Estimates, from a fitted model

# ML-estimated lattice constant a [angstroms]; ML-estimated energy of formation [eV/atom]; ML-estimated shear modulus [GPa]; ML-estimated θ_D [kelvin]; ML-estimated volume per atom [Å³]
cubic Ti₀.₃Zr₀.₇C (No. 225), 4.458 -1.0 172 750 12.41
I4/mmm Sr0.5Na0.5Cu1.75P2, 4.269 -0.52 41.2 320 16.91
I-42d Sc11As18, 8.29 -1.0 51 350 19.22
tetragonal Nd₁₀Te₁₄O (No. 142), 13.55 -1.8 26.9 200 31.0
cubic NdAl₃H₁₂ (No. 226), 7.58 -0.17 28.7 520 10.64
hexagonal Sm₂₅Mg₄₉P₃₃ (No. 187), 4.639 -0.9 38.4 360 21.6
hexagonal Sr₃BiPO₃ (No. 194), 5.188 -2.4 30.5 260 21.8
I-43d ScV3O9, 9.29 -2.7 25.0 380 15.60
rhombohedral Co₂.₁₈Ni₀.₈₂Sn₂S₂ (No. 166), 5.389 -0.40 53 330 15.56
Fd-3m Rb0.62V1.38Co0.93F6, 9.42 -2.9 29.8 360 13.54
cubic ScGe₃ (No. 221), 4.163 -0.46 44.0 340 17.94
cubic Lu₂RuZnO₇ (No. 227), 9.14 -2.6 65 380 11.53
cubic Ti₀.₉₄Nb₀.₀₆C₀.₈₂ (No. 225), 5.467 -1.0 180 850 11.00
tetragonal AlBaMnP₂ (No. 139), 4.622 -1.0 36.2 320 22.2
P4/mmm ZnCu2S, 3.789 -0.34 33.3 270 14.77
I-42d In0.06Ga0.94CuS2, 5.367 -0.73 35.7 340 18.93
tetragonal Rb₃PtF₇ (No. 127), 7.49 -2.4 13.0 210 17.62
cubic Li₃Pt (No. 225), 5.659 -0.41 20.9 260 13.93
rhombohedral Dy₂Al₆AuGe₄ (No. 166), 4.141 -0.51 41.4 320 20.2
I4 SrGaF5, 7.86 -3.5 26.1 340 13.75
cubic GdGa₃ (No. 221), 4.370 -0.58 38.9 250 19.46
cubic Y₃Ag₃Bi₄ (No. 220), 9.70 -0.62 34.3 210 25.3
tetragonal LiCu₂Se₂ (No. 139), 3.850 -0.56 18.3 230 17.94
cubic RbCl₀.₀₅Br₀.₉₅ (No. 225), 7.43 -2.0 6.6 140 40.6
hexagonal Mn₀.₈Pd₀.₂Te (No. 194), 4.558 -0.48 18.2 180 24.6
P213 Hg6PbN4F6, 8.06 -0.66 19.1 170 16.57
trigonal HfAg₂I₆ (No. 164), 6.89 -0.74 7.6 110 35.6
tetragonal Dy₂NiAl₄Si₂ (No. 139), 4.187 -0.67 48.9 380 17.90
hexagonal Sm₃CoYS₇ (No. 173), 9.51 -2.0 34.0 290 21.3
cubic Ti₃Ge (No. 221), 4.431 -0.47 62 370 16.33
tetragonal NaFe₂Ge₂ (No. 139), 3.887 -0.11 33.7 300 16.62
tetragonal CaZnGe (No. 129), 4.306 -0.51 39.4 340 21.5